| Formula | Symmetry | Functional | Remark | Result |
|---|---|---|---|---|
| Ca4SiN | Cmcm | ML-r2SCAN+rVV10 | - | ω_p,max 2.27 eV |
| Ir4Si5(001)/CeO2(110) | - | ML-r2SCAN+rVV10 with HSE06 band edges | this method failed a lab check | Schottky barrier Φ_p 2.81 eV |